# A fitted model's guesses for possibly hypothetical materials (not first-principles results)

ML-r²SCAN run on Tc3Ni deposited on amorphous HfO2, interfacial oxygen 4.5 nm⁻² (remark: a learned potential made the glass) finished: unrelaxed work of separation = 2.7 J/m²
ML-r2SCAN+rVV10 run on triclinic C4H5AgN4S2 (space group P-1, no. 2) finished: bulk modulus = 17 GPa
ML-r²SCAN run on Sc4Rh2PdNi (space group R-3m) finished: shear modulus = 43 GPa
ML-r2SCAN+rVV10 run on bilayer LaSe3 (remark: this method failed a lab check) finished: work of separation = 0.34 J/m²